Machine-learning estimates, not calculations

ML-predicted r2SCAN+rVV10 gives C2/m TaAs2(10-1) on Pm-3m NbO(100) a work of separation of 2.62 J/m².